Estimated by a model fitted to DFT

Task: estimate the surrogate HSE06 result for the Co_i-Na_i pair in Hf0.5Zr0.5O2 in hafnia's polar orthorhombic form, with Hf and Zr in alternate (001) planes.
Answer: binding energy (positive if they attract) (Co_i(+4) + Na_i(+1) → Co_i–Na_i(+5)) -0.46 eV

Task: estimate the ML-estimated HSE06 result for interstitial H immediately neighbouring Zr on the Hf sublattice in polar orthorhombic HfO2.
Answer: binding energy (positive if they attract) (Zr_Hf(0) + H_i(-1) → Zr_Hf–H_i(-1)) 0.11 eV

Q: What does estimated HSE06 give for O at a site normally held by Si adjacent to a single Ru atom replacing C in 4H-SiC?
A: The binding energy (positive if they attract) (O_Si(0) + Ru_C(0) → O_Si–Ru_C(0)) is 3.66 eV.

Q: What does ML-estimated DFT-HSE06 give for Pt on Si's site next to interstitial vanadium (V, which isn't a vacancy) in diamond cubic Si in Fd-3m?
A: The pair binding energy (neutral pair from neutral constituents, energy released on pairing) is 1.6 eV.